Approximate values from a learned model (not first-principles results)

| Compound | Symmetry | Functional | Remark | Estimated VBM–CBM gap [eV] |
|---|---|---|---|---|
| La4Nd3SiTe5H | Pmma | ML-HSE | 4f levels left out | 0.00 |